# Values estimated by a neural network for real and hypothetical materials (not calculations)

[ML-r²SCAN with HSE06's shift] amorphous Ge21As12Se67 (remark: a learned potential made the glass; this method failed a lab check): estimated Tauc gap = 1.7 eV
[ML-r²SCAN with HSE06 band edges] Al2In6As7P (space group F-43m, #216), point defect As_i (remark: further charges may be stable): transition level above valence band (+1/0) = 0.6 eV
[ML-HSE06 + SOC] In0.375Al0.5Ga0.125P/GaAs0.8125Sb0.1875 interface (substrate: In0.3125Ga0.6875P(110)) (remark: this method failed a lab check): electron barrier from the first layer into the second = 0.0 eV
[ML-DFT (r2SCAN)] In7Fe7Sn7PdAu7 (110) surface (space group F-43m, #216): work function = 4.4 eV
[ML-DFT (r2SCAN)] LaNiAgAl (space group F-43m, #216): bulk modulus = 84 GPa
[ML-r²SCAN with HSE06 band edges] Ti3Ir deposited on 6H-SiC(0001) (remark: this method failed a lab check): electron barrier = 0.6 eV
[ML-DFT (r2SCAN)] HgZnSi2P4 (space group I-4, #82): electronic permittivity = 11
[ML-DFT (r2SCAN)] largely disordered Au3Ca on amorphous Al2O3 (remark: a learned potential made the glass): unrelaxed work of separation = 1.8 J/m²
[ML-hybrid DFT (HSE06)] C4H6CdO6 (12-1) surface (space group P-1, #2), from the bulk band edges: ionization energy = 7.5 eV
[ML-hybrid DFT (HSE06)] amorphous Si53La34Y13 oxynitride with 39% N (remark: a learned potential made the glass): estimated gap with tail states = 4.1 eV
[ML-r²SCAN+rVV10] KSb2 (31-1) surface (space group C2/m, #12), from the bulk band edges: ionization energy = 3.7 eV
[ML-DFT (r2SCAN)] Gd3CuGeS7 (space group P63), at 300 K: isotopically pure lattice thermal conductivity = 2.1 W/(m K)